# Estimates from a network trained on simulations (not first-principles results)

| Formula | Functional | Unrelaxed work of separation [J/m²] |
|---|---|---|
| ML InSe/TiTe<sub>2</sub> interface | ML-r²SCAN+rVV10 | 0.25 |
| ML h-BN/1T-TaS<sub>2</sub> interface | ML-r²SCAN+rVV10 | 0.28 |
| ML MoSSe (S side down)/Nb<sub>2</sub>CS<sub>2</sub> interface | ML-r²SCAN+rVV10 | 0.35 |
| ML SnS<sub>2</sub>/Ru(11-20) interface | ML-r²SCAN+rVV10 | 7.41 |